Estimated by a model fitted to DFT

Crystal & Symmetry & System & Functional & Remark & Result \\
\hline
Ge-I & - & Pt at a substitutional site adjacent to interstitial N & ML-predicted HSE06 & - & binding energy (positive means attraction) for neutral defects 1.2 eV \\
wurtzite ZnO & - & O-site C adjacent to Zn-site Mg & ML-predicted HSE06 & - & binding energy (positive means attraction) for C$_\text{O}^{×}$ + Mg$_\text{Zn}^{×}$ -> (C$_\text{O}$–Mg$_\text{Zn}$)$^{×}$ -0.35 eV \\
rutile SnO$_2$ & P4$_2$/mnm, #136 & Sn-site Ca adjacent to Sn-site Hf & estimated HSE06 & - & binding energy (positive means attraction) for Ca$_\text{Sn}$′ + Hf$_\text{Sn}^{×}$ -> (Ca$_\text{Sn}$–Hf$_\text{Sn}$)′ 0.48 eV \\
α-quartz SiO$_2$ & - & Si-site Mg adjacent to a Si vacancy & estimated HSE06 & shallow levels aren't counted & transition level ε(0/-) measured from the VBM 2.92 eV \\